Neural-network predictions for real and hypothetical materials.

Crystal  Symmetry  Case  Functional  Result
Na3Fe2P3O12  R-3, #148  at 300 kelvin  ML-r²SCAN+U  isotopically pure lattice thermal conductivity 1.49 W/(m K)
SrMnC2O6  Pmm2, #25  at 300 kelvin  ML-r²SCAN+U  isotopically pure lattice thermal conductivity 1.96 W/(m K)
CaSbO2Cl  P21/m, #11  at 300 kelvin  ML-r²SCAN+rVV10  isotopically pure lattice thermal conductivity 3.4 W/(m K)
Rb2HfTe3  C2/m  at 300 K  ML-r²SCAN  isotopically pure lattice thermal conductivity 0.66 W/(m K)
Ca2SeBr2  R-3m, #166  -  ML-r²SCAN+rVV10  mean lattice thermal conductivity with one isotope of each element at 300 K by the Boltzmann equation in r2SCAN 4.1 W/(m K)
Ba2FeNbO6  Fm-3m  temperature: 300  ML-r²SCAN  mean lattice thermal conductivity with one isotope of each element at 300 K by the Boltzmann equation in r2SCAN 6.1 W/(m K)
RbAl2GeAs  P-1  temperature: 300  ML-r²SCAN+rVV10  mean lattice thermal conductivity with one isotope of each element at 300 K by the Boltzmann equation in r2SCAN 3.7 W/(m K)
strontium silver vanadium oxide SrAg2V4O12  P4/nbm, #125  at 300 kelvin  ML-r²SCAN  isotopically pure lattice thermal conductivity 1.43 W/(m K)